Predictions of a model fitted to DFT for known or invented materials (not calculations):

Cs3Sb2F9 (P6_3/mmc, #194); ML-r²SCAN+rVV10; formation energy -2.81 eV per atom
Gd6Y4Ge10O35 (Ibam, #72), O_i, in the growth environment that most promotes this defect; ML-r²SCAN with HSE06 band edges (remark: further charges may be stable); energy of defect formation with the Fermi level at the gap centre 1.79 eV